Estimated by a model fitted to DFT

* Ce(111) on PbWO4(001) (scheelite structure): ML-r2SCAN+rVV10 (remark: this method failed a lab check: a work of adhesion's change between two substrates) W_sep 1.43 J/m^2
* Cu3Au(111) on top of RuO2(101): ML-r2SCAN+rVV10 (remark: this method has passed no lab check, and failed one on pairs that react) W_sep 1.88 J/m^2
* cubic ScAl3(110)/hexagonal NbAu2(10-10) stack: ML-r2SCAN+rVV10 W_sep 3.51 J/m^2
* I4/mcm Mo5Si3(110) on Pm-3m LaPb3(110): ML-r2SCAN+rVV10 W_sep 2.32 J/m^2
* I4/mcm W5Si3(100) on Pnma TiSi(001): ML-r2SCAN+rVV10 W_sep 2.56 J/m^2
* CuZn(110) on top of α-cristobalite-type SiO2(001): ML-r2SCAN+rVV10 (remark: this method failed a lab check: a work of adhesion's change between two substrates) W_sep 1.51 J/m^2
* trigonal ZrS2(0001)/rhombohedral MgPdF6(0001) stack: ML-r2SCAN+rVV10 W_sep 0.28 J/m^2
* CsCl-type TiRe(110)/CrB-type TaB(010) stack: ML-r2SCAN+rVV10 W_sep 6.23 J/m^2
* CuAu(101) on Y-ended YB2(11−21) (aluminium diboride structure): ML-r2SCAN+rVV10 (remark: this method has passed no lab check, and failed one on pairs that react) W_sep 2.51 J/m^2
* rhombohedral RbPrSe2(0001)/rhombohedral Ga2O3(0001) stack: ML-r2SCAN+rVV10 W_sep 0.7 J/m^2
* tetragonal CaHCl(001)/orthorhombic La3TaO7(001) stack: ML-r2SCAN+rVV10 W_sep 0.4 J/m^2
* trigonal ZrTe2(0001)/hexagonal Zr(0001) stack: ML-r2SCAN+rVV10 W_sep 1.9 J/m^2
* benitoite-type BaTiSi3O9(0001)/rhombohedral MoS2(0001) stack: ML-r2SCAN+rVV10 W_sep 0.35 J/m^2
* α-Ta(110)/cubic LaRu2(100) stack: ML-r2SCAN+rVV10 W_sep 4.24 J/m^2
* face-centered cubic Ni(111)/cubic Cu3Au(100) stack: ML-r2SCAN+rVV10 W_sep 3.77 J/m^2
* rhombohedral Y2C(0001)/cubic ThN(100) stack: ML-r2SCAN+rVV10 W_sep 1.38 J/m^2
* Sr(001) on top of LiAlO2(100): ML-r2SCAN+rVV10 (remark: this method failed a lab check: a work of adhesion's change between two substrates) W_sep 0.36 J/m^2
* cubic GaP(110)/orthorhombic perovskite GdGaO3(100) stack: ML-r2SCAN+rVV10 W_sep 1.59 J/m^2
* body-centered cubic Na(100)/SiC(100) [F-43m] stack: ML-r2SCAN+rVV10 (remark: this method failed a lab check: work of separation) W_sep 2.45 J/m^2
* Pm-3m ScPd3(100) on Pm-3m PaIr3(100): ML-r2SCAN+rVV10 W_sep 5.55 J/m^2
* orthorhombic ZrGe2(021)/full-Heusler Co2FeAl(110) stack: ML-r2SCAN+rVV10 W_sep 2.83 J/m^2
* antifluorite K2S(110)/cubic SiC2N4(110) stack: ML-r2SCAN+rVV10 W_sep 0.54 J/m^2
* cubic PtP2(110)/cubic MgAl2O4(110) stack: ML-r2SCAN+rVV10 W_sep 1.36 J/m^2
* W(110) on Zr-ended ZrB2(0001) (aluminium diboride structure): ML-r2SCAN+rVV10 (remark: this method has passed no lab check, and failed one on pairs that react) W_sep 4.96 J/m^2
* tetragonal TaRu(101)/body-centered cubic Mo(100) stack: ML-r2SCAN+rVV10 W_sep 4.84 J/m^2
* Pnma ZrPtGe(001) on P63/mmc Hf(10-11): ML-r2SCAN+rVV10 W_sep 4.27 J/m^2
* cubic MgAu(100)/monoclinic TaON(11-1) stack: ML-r2SCAN+rVV10 (remark: this method failed a lab check: work of separation) W_sep 1.85 J/m^2
* Zr(0001) on ReB2(10−10) (rhenium diboride structure): ML-r2SCAN+rVV10 (remark: this method has passed no lab check, and failed one on pairs that react) W_sep 5.5 J/m^2
* tetragonal FePd(001)/cubic CdS(100) stack: ML-r2SCAN+rVV10 (remark: this method failed a lab check: work of separation) W_sep 2.57 J/m^2
* tetragonal TiAl(110)/cubic ThN(100) stack: ML-r2SCAN+rVV10 W_sep 1.91 J/m^2
* hexagonal HfB2(10-11)/cubic HfC(100) stack: ML-r2SCAN+rVV10 W_sep 2.61 J/m^2
* orthorhombic ZrTe5(010)/hexagonal LiPd(10-10) stack: ML-r2SCAN+rVV10 W_sep 1.36 J/m^2